Estimated by a model fitted to DFT

{"formula": "film of RbO (011) on Rb₂PtS₂ (011)", "xc": "surrogate r²SCAN+rVV10", "work per unit area to separate the interface into two free surfaces [J m⁻²]": 0.27}
{"formula": "film of TaSb₂ (001) on Cs₂S (101)", "xc": "surrogate r²SCAN+rVV10", "remark": "this method failed a lab check: work of separation", "work per unit area to separate the interface into two free surfaces [J m⁻²]": 0.63}
{"formula": "C-terminated tungsten carbide-type WC (0001) with a Zr (0001) overlayer", "xc": "surrogate r²SCAN+rVV10", "remark": "this method has passed no lab check, and failed one on pairs that react", "reversible work per unit area to separate the interface into two free surfaces [J m⁻²]": 7.74}
{"formula": "film of Ni₃B (010) on IrO₂ (100)", "xc": "surrogate r²SCAN+rVV10", "work per unit area to separate the interface into two free surfaces [J m⁻²]": 3.7}